According to an ML model of a dielectric-dependent hybrid+SOC, the interface of K₀.₅Na₀.₅NbO₃ with KTa₀.₅Sb₀.₅O₃, (001) orientation, at the in-plane lattice constant of SrTiO₃ (remark: this method failed a lab check) has a valence band offset (first layer relative to the second layer) of 0.61 eV. At the ML-r2SCAN meta-GGA level, Ta₄Mg₅O₁₅ (space group P-3c1) shows a bulk modulus of 171 GPa. According to ML-r2SCAN meta-GGA, InAlF4 (space group I4/mcm) has an effective mass of a hole (m*h) of 2.47 m0. At the ML-r2SCAN meta-GGA level, Mn₆LaGe₆ (space group P6/mmm) shows an estimated band gap Eg of 0.00 eV. At the ML-r2SCAN+rVV10 level, the (110) facet of In₂Ge₂S₃ (space group C2/c) shows a surface energy of 0.46 J/m². According to ML-r2SCAN meta-GGA, YCr2SbTe3S3 (space group C2) has a formation enthalpy of -0.91 eV per atom. At the ML-PBEsol+SOC level, Rh2C3 (space group P63/mmc) shows an electrical resistivity at 300 K of 11.3 μΩ-cm. According to ML-r2SCAN meta-GGA, amorphous Se74Ta26 oxynitride with 14% N (remark: a learned potential made the glass) has a formation energy of -1.76 eV per atom.